Output of a DFT surrogate for known or invented materials:

Calculations on Ba2ZnBr6 (space group P21/c, no. 14) with ML-r2SCAN+rVV10 yield a ΔE(VB1–VB2) of 0.001 eV.
With ML-r2SCAN+rVV10, we obtain for CdMgTe2 (space group Pna21, no. 33) a ΔE(VB1–VB2) of 0.002 eV.
With ML-r²SCAN, we obtain for MgCdFe3O5 (space group I-42d, no. 122) a ΔE(VB1–VB2) of 0.025 eV.
With ML-r2SCAN+rVV10, we obtain for NaPrSeS (space group P4/mmm) a ΔE(VB1–VB2) of 0.001 eV.
With ML-r²SCAN, we obtain for Li2PbZrO4 (space group Pmn21, no. 31) a ΔE(VB1–VB2) of 0.035 eV.
Calculations on Sn3V2O8 (space group C2, no. 5) with ML-r²SCAN yield a ΔE(VB1–VB2) of 0.593 eV.
Calculations on C11H10ClNO3 (space group P21, no. 4) with ML-r2SCAN+rVV10 yield a ΔE(VB1–VB2) of 0.001 eV.
Calculations on LaYTeO6 (space group P-31c) with ML-r²SCAN yield a ΔE(VB1–VB2) of 0.001 eV.
Calculations on KVAgB2Se3S2 (space group Cm, no. 8) with ML-r²SCAN yield a ΔE(VB1–VB2) of 0.219 eV.
With ML-r²SCAN, we obtain for CaTlScSe3 (space group Cmcm, no. 63) a ΔE(VB1–VB2) of 0.326 eV.
Calculations on SnP2O7 (space group Pa-3) with ML-r²SCAN yield a ΔE(VB1–VB2) of 0.000 eV.
Calculations on C6H2Sb2ClF (space group P21/c, no. 14) with ML-r2SCAN+rVV10 yield a ΔE(VB1–VB2) of 0.007 eV.
Calculations on Sr5ZrN4F2 (space group Amm2) with ML-r²SCAN yield a ΔE(VB1–VB2) of 0.059 eV.
Calculations on ScCl3 (space group P63/mmc) with ML-r2SCAN+rVV10 yield a ΔE(VB1–VB2) of 0.108 eV.
Calculations on NaHfBMoO7 (space group P-3) with ML-r2SCAN+rVV10 yield a ΔE(VB1–VB2) of 0.009 eV.
Calculations on LaTaS4 (space group P2/c, no. 13) with ML-r²SCAN yield a ΔE(VB1–VB2) of 0.235 eV.